Estimated by a model fitted to DFT

diamond cubic silicon (space group No. 227), Li–Si complex (Li_{i}–Si_{i}); surrogate HSE06; association energy for Li_{i}^1+ + Si_{i}^1- → (Li_{i}-Si_{i})^0 (> 0 is attractive) 1.16 eV
MgO (space group Fm-3m), Zr on Mg's site next to interstitial Mg; ML-estimated HSE06; association energy for n-type limit, E_F = E_c (> 0 is attractive) 1.23 eV
hafnon (hafnium silicate), Lu–Zn complex (Lu_{Si}–Zn_{Si}); ML-HSE06; association energy for Lu_{Si}^1- + Zn_{Si}^0 → (Lu_{Si}-Zn_{Si})^1- (> 0 is attractive) 0.57 eV
HfZrO4 (space group Pc), Mn on Zr's site next to Re on Zr's site, an ordered alloy; estimated HSE06; association energy for neutral defects (> 0 is attractive) 2.35 eV
low quartz (silica), C–Li complex (C_{O}–Li_{i}); surrogate HSE06; association energy for C_{O}^2+ + Li_{i}^1+ → (C_{O}-Li_{i})^3+ (> 0 is attractive) -1.64 eV
4H-silicon carbide (space group No. 186), Te–N complex (Te_{C}–N_{i}); ML-HSE06; association energy for E_F = E_v + E_g/2 (> 0 is attractive) 0.76 eV
monoclinic HfO2 (space group P21/c), interstitial Fe next to interstitial Li; ML-estimated HSE06; association energy for Fe_{i}^2+ + Li_{i}^1+ → (Fe_{i}-Li_{i})^3+ (> 0 is attractive) -0.23 eV
wurtzite gallium nitride (space group No. 186), Nb–O complex (Nb_{Ga}–O_{N}); surrogate HSE06; association energy for E_F = E_v + E_g/2 (> 0 is attractive) -0.97 eV
Si2N2O (space group Cmc21), Fe on Si's site next to Te on N's site; ML-predicted HSE06; association energy for p-type limit, E_F = E_v (> 0 is attractive) 1.92 eV
beta-gallium oxide, N–F complex (N_{O}–F_{i}); estimated HSE06; association energy for N_{O}^1+ + F_{i}^1- → (N_{O}-F_{i})^0 (> 0 is attractive) 1.11 eV
alpha-alumina (space group No. 167), Li–Sn complex (Li_{Al}–Sn_{Al}); estimated HSE06; association energy for n-type limit, E_F = E_c (> 0 is attractive) -0.57 eV
bixbyite indium oxide, Se–Na complex (Se_{O}–Na_{i}); ML-estimated HSE06; association energy for Se_{O}^4+ + Na_{i}^1+ → (Se_{O}-Na_{i})^5+ (> 0 is attractive) -1.08 eV
molybdenite (molybdenum disulfide) (space group No. 194), F–In complex (F_{S}–In_{Mo}); estimated HSE06; association energy for F_{S}^1+ + In_{Mo}^2- → (F_{S}-In_{Mo})^1- (> 0 is attractive) 1.68 eV
rutile tin dioxide, Fe–Ni complex (Fe_{Sn}–Ni_{i}); surrogate HSE06; association energy for neutral defects (> 0 is attractive) 0.52 eV
sphalerite zinc telluride, W–vacancy complex (W_{Zn}–V_{Te}); ML-estimated HSE06; association energy for W_{Zn}^1+ + V_{Te}^0 → (W_{Zn}-V_{Te})^1+ (> 0 is attractive) 0.7 eV
zinc-blende ZnSe (space group F-43m), C on Se's site next to La on Zn's site; surrogate HSE06; association energy for E_F = E_v + E_g/2 (> 0 is attractive) 1.27 eV
wurtzite beryllium oxide, Na–Zr complex (Na_{Be}–Zr_{Be}); ML-HSE06; association energy for Na_{Be}^1- + Zr_{Be}^1+ → (Na_{Be}-Zr_{Be})^0 (> 0 is attractive) 0.91 eV
tungstenite (tungsten disulfide) (space group No. 194), Cl–Te complex (Cl_{S}–Te_{S}); ML-HSE06; association energy for Cl_{S}^0 + Te_{S}^0 → (Cl_{S}-Te_{S})^0 (> 0 is attractive) -0.01 eV
zinc-blende indium phosphide, Si–N complex (Si_{In}–N_{i}); ML-predicted HSE06; association energy for neutral defects (> 0 is attractive) 1.46 eV
InGaZnO4 (space group P2/m), La on In's site next to Ti on In's site, an ordered alloy; surrogate HSE06; association energy for La_{In}^0 + Ti_{In}^1+ → (La_{In}-Ti_{In})^1+ (> 0 is attractive) 0.16 eV
wurtzite AlN (space group P63mc), interstitial H next to interstitial N; ML-estimated HSE06; association energy for H_{i}^1- + N_{i}^1- → (H_{i}-N_{i})^2- (> 0 is attractive) 0.43 eV
calcium fluoride (CaF2) (space group No. 225), C–Mg complex (C_{F}–Mg_{Ca}); surrogate HSE06; association energy for C_{F}^0 + Mg_{Ca}^0 → (C_{F}-Mg_{Ca})^0 (> 0 is attractive) 0.75 eV
zinc-blende GaAs (space group F-43m), interstitial F next to interstitial H; ML-estimated HSE06; association energy for n-type limit, E_F = E_c (> 0 is attractive) 0.07 eV
cubic scandium oxide, Cd–Hf complex (Cd_{Sc}–Hf_{Sc}); ML-HSE06; association energy for Cd_{Sc}^1- + Hf_{Sc}^1- → (Cd_{Sc}-Hf_{Sc})^2- (> 0 is attractive) -0.02 eV
2H-tungsten diselenide, C–H complex (C_{i}–H_{i}); estimated HSE06; association energy for C_{i}^0 + H_{i}^1+ → (C_{i}-H_{i})^1+ (> 0 is attractive) 1.27 eV
α-quartz germanium dioxide, C–Se complex (C_{O}–Se_{O}); estimated HSE06; association energy for C_{O}^2+ + Se_{O}^1+ → (C_{O}-Se_{O})^3+ (> 0 is attractive) 0.86 eV
anatase (titanium dioxide), Na–Y complex (Na_{Ti}–Y_{Ti}); surrogate HSE06; association energy for Na_{Ti}^1+ + Y_{Ti}^1- → (Na_{Ti}-Y_{Ti})^0 (> 0 is attractive) 0.4 eV
cuprite Cu2O, B on Cu's site next to Nb on Cu's site; ML-predicted HSE06; association energy for E_F = E_v + E_g/2 (> 0 is attractive) 0.12 eV
ceria (CeO2), Al on Ce's site next to Fe on Ce's site; surrogate HSE06; association energy for Al_{Ce}^0 + Fe_{Ce}^1+ → (Al_{Ce}-Fe_{Ce})^1+ (> 0 is attractive) 0.61 eV
zinc-blende GaSb (space group F-43m), O on Sb's site next to interstitial vanadium (V, which isn't a vacancy); ML-predicted HSE06; association energy for neutral defects (> 0 is attractive) 1.19 eV
A-lanthanum oxide, Cu–Mg complex (Cu_{La}–Mg_{La}); ML-estimated HSE06; association energy for Cu_{La}^2- + Mg_{La}^1- → (Cu_{La}-Mg_{La})^3- (> 0 is attractive) 0.06 eV
rhombohedral perovskite lanthanum aluminate, B–Sn complex (B_{Al}–Sn_{Al}); surrogate HSE06; association energy for B_{Al}^0 + Sn_{Al}^0 + e⁻ → (B_{Al}-Sn_{Al})^1- (> 0 is attractive) 0.38 eV